Output of a DFT surrogate for materials that may not exist (not first-principles results):

When CuAl2(110) (I4/mcm) on a Ba2PbO4(001) (I4/mmm) substrate is calculated with ML-r2SCAN+rVV10 with HSE06 band edges (remark: this method failed a lab check), the electron barrier is -0.23 eV.
We ran ML-r2SCAN+rVV10 with HSE06 band edges on TaRu(101) (P4/mmm) on a RuSi(100) (P213) substrate (remark: this method failed a lab check) and found that its electron barrier is 0.43 eV.